Estimates for ideal, clean interfaces

| crystal | functional | remark | result |
|---|---|---|---|
| TaTe4(100) on a HfC(100) substrate | surrogate r²SCAN+rVV10 | - | interface separation energy 0.78 J m⁻² |
| TiAl(110) on a Li2Se(110) substrate | surrogate r²SCAN+rVV10 | this method failed a lab check: work of separation | interface separation energy 1.07 J m⁻² |
| Fm-3m La(100) on Pnma Ni2Ge(001) | surrogate r²SCAN+rVV10 | - | interface separation energy 3.53 J m⁻² |
| CrB(010) on an YCuS2(100) substrate | surrogate r²SCAN+rVV10 | this method failed a lab check: work of separation | interface separation energy 1.69 J m⁻² |
| HgIn(11-20) on a PtGe(101) substrate | surrogate r²SCAN+rVV10 | - | interface separation energy 1.83 J m⁻² |
| Fm-3m Fe3Si(111) on Pm-3m PaIr3(100) | surrogate r²SCAN+rVV10 | - | interface separation energy 5.11 J m⁻² |
| MoSi2(001) on a Ti2GaC(10-10) substrate | surrogate r²SCAN+rVV10 | - | interface separation energy 2.7 J m⁻² |
| Ir2Si(001) on a CrB(111) substrate | surrogate r²SCAN+rVV10 | - | interface separation energy 3.78 J m⁻² |
| PdSe2(001) on a CuAlTe2(001) substrate | surrogate r²SCAN+rVV10 | - | interface separation energy 0.31 J m⁻² |
| Nb5Se4(110) on a Mg3Sb2(10-11) substrate | surrogate r²SCAN+rVV10 | this method failed a lab check: work of separation | interface separation energy 0.56 J m⁻² |
| SrMg2Sb2(0001) on a Pb2OClF(010) substrate | surrogate r²SCAN+rVV10 | - | interface separation energy 0.38 J m⁻² |
| Ac(100) on a Ba2BiSbO6(01-12) substrate | surrogate r²SCAN+rVV10 | this method failed a lab check: work of separation | interface separation energy 1.01 J m⁻² |
| SrTl(111) on a SiS2(100) substrate | surrogate r²SCAN+rVV10 | this method failed a lab check: work of separation | interface separation energy 0.39 J m⁻² |
| Ta(110)/PtCoO2(11−20) | surrogate r²SCAN+rVV10 | this method has passed no lab check, and failed one on pairs that react | work of interfacial separation per unit area 4.36 J m⁻² |
| P63/mmc Tb(0001) on P6/mmm MgB2(10-11) | surrogate r²SCAN+rVV10 | - | interface separation energy 3 J m⁻² |
| TmAu(111) on an Al(111) substrate | surrogate r²SCAN+rVV10 | - | interface separation energy 2.43 J m⁻² |
| Pb(111)/LiTaO3(11−20) | surrogate r²SCAN+rVV10 | this method failed a lab check: a work of adhesion's change between two substrates | work of interfacial separation per unit area 0.43 J m⁻² |
| LaSe(100) on a Cu3Al(021) substrate | surrogate r²SCAN+rVV10 | - | interface separation energy 1.89 J m⁻² |
| Cu(111) on TiSi(210) (FeB structure) | surrogate r²SCAN+rVV10 | this method has passed no lab check, and failed one on pairs that react | work of interfacial separation per unit area 2.88 J m⁻² |
| Bi2GeTe4(0001) on a Bi2Te3(0001) substrate | surrogate r²SCAN+rVV10 | - | interface separation energy 0.31 J m⁻² |
| ZrRh3(100) on a SrPd2(100) substrate | surrogate r²SCAN+rVV10 | - | interface separation energy 3.24 J m⁻² |
| Pm-3m LaMg(111) on P-3m1 MgCl2(0001) | surrogate r²SCAN+rVV10 | this method failed a lab check: work of separation | interface separation energy 0.32 J m⁻² |
| I41md NbP(103) on P63/mmc Nb2AlC(10-10) | surrogate r²SCAN+rVV10 | - | interface separation energy 2.24 J m⁻² |
| Ba4As2O(001) on a monoclinic HfZrO4(001) [ferroelectric hafnia (100)] substrate | surrogate r²SCAN+rVV10 | - | interface separation energy 1.01 J m⁻² |